Estimates, from a fitted model

# ML-estimated thermal conductivity κ [W/(m K)]; ML-estimated volume per atom V₀ [Å^3]; ML-estimated Debye temperature θ_D [K]; ML-estimated melting point [kelvins]
CuCr1.6Sn0.4S4: 1.68 17.70 324 1377
Sr6Sc8Si3C6: 3.41 21.3 377 1723
ordered Si0.5Ge0.5P: 13.1 20.3 333 1094
Cu0.675Li0.075Ag0.2InTe2: 1.49 30.3 181 995
SbInSe2O: 1.03 22.5 192 976
AlGe2HO6: 5.4 11.07 509 1299
Cs4PdCl6: 0.55 35.2 131 753
In0.05Mo3.95H8N2O13: 1.91 11.35 314 663
Fe1.023Sb0.96O0.04: 4.33 17.45 324 1272
CuCr1.51Sn0.49S4 (space group Fd-3m): 1.50 17.85 320 1372
N3SeO4Cl5: 1.21 20.5 171 289
Ga2Sn3SeS4: 1.04 24.0 229 974
NdZn6Se8: 1.39 23.3 243 1513
BaIn2Ag2As2Se8: 0.363 26.5 179 954
AgSbSeO: 0.64 18.51 220 992
Cs2YLaF8: 1.60 18.86 254 1212